# Machine-learning estimates for materials that may not exist

## Hf2Mn3Al (R-3m)
ML-DFT-r2SCAN results
bulk modulus: 96 GPa

## C$_9$H$_6$N$_3$O$_7$Tb (Cc, No. 9)
ML-r2SCAN+rVV10 results
bulk modulus: 37 GPa

## Y3RhPt2Zn2In (Amm2)
ML-DFT-r2SCAN results
bulk modulus: 109 GPa

## In$_3$Ho$_4$ (I4/mmm, No. 139)
ML-r2SCAN+rVV10 results
bulk modulus: 62 GPa